{"formula": "NdBi2O4I", "sg": "Pmc21", "case": "at 300 K", "xc": "ML-r2SCAN meta-GGA", "isotopically pure lattice thermal conductivity [W/(m K)]": 4}
{"formula": "Mg2CuO3", "sg": "No. 164", "case": "at 300 K", "xc": "ML-r2SCAN+U", "isotopically pure lattice thermal conductivity [W/(m K)]": 15}